All values below are estimates from a machine-learned model of what the named method would give, not calculations or measurements. Some random noise has been added.

The estimated HSE06 functional places the total binding energy (fully separated minus clustered, neutral charge states throughout) for a monovacancy with one S and three Al substituted in its first shell in Ge at about 3.51 eV.
In estimated HSE06, the binding energy (cost of moving the two defects far apart, all species neutral) associated with one Sr atom in place of a host Ge atom paired with substitutional Ti at nearest-neighbour distance in Ge is 2.25 eV.
When a pair of adjacent defects in germanium comprising a substitutional Ag atom and an interstitial Li atom is treated with estimated HSE06, the neutral complex binding energy is about 1.1 eV.
Turning to substitutional Cr on the Ge site and one Ti atom in an interstitial position on neighbouring sites in germanium, the estimated HSE06 binding energy (energy released when two neutral defects form a neutral pair) amounts to about 2.52 eV.
What does estimated HSE06 give for the interstitial-to-cluster binding energy of an interstitial vanadium atom attached to a vacancy whose nearest neighbours include one C in Si (Fd-3m) (remark: all defects neutral)? 4.2 eV.
